Estimated by a model fitted to DFT

crystal & space group & case & theory & result \\
\hline
ZrSiO4 & I41/amd & W on Si's site next to Y on Zr's site & surrogate HSE06 & binding energy (positive if they attract) (W_Si(+2) + Y_Zr(-1) → W_Si–Y_Zr(+1)) 0.75 eV \\
β-Si$_3$N$_4$ & P6$_3$/m & Sn–vacancy complex (Sn$_{\mathrm{Si}}$–V$_{\mathrm{Si}}$) & ML-HSE06 & binding energy (positive if they attract) (Sn_Si(0) + v_Si(0) → Sn_Si–v_Si(0)) 0.92 eV \\